Surrogate-model predictions

Task: estimate the ML-estimated r²SCAN+rVV10 result for Ba₄Ta₂O₉(101̄2) on InGaSb₂(001) [zincblende (100)].
Answer: work of separation 0.77 J/m²

Task: estimate the ML-estimated r²SCAN+rVV10 result for AgGaTe₂(110) on FeF₂(101).
Answer: work of separation 0.43 J/m²

Q: What does ML-estimated r²SCAN+rVV10 give for Mg(0001) on Ti-ended Ti3SiC2(0001) (312 MAX structure) (remark: this method has passed no lab check, and failed one on pairs that react)?
A: The work of separation is 2.58 J/m².

Q: What does ML-estimated r²SCAN+rVV10 give for the Ni(001)/Ti-terminated Ti₂AlC(0001) interface (remark: this method has passed no lab check, and failed one on pairs that react)?
A: The work of separation is 5.3 J/m².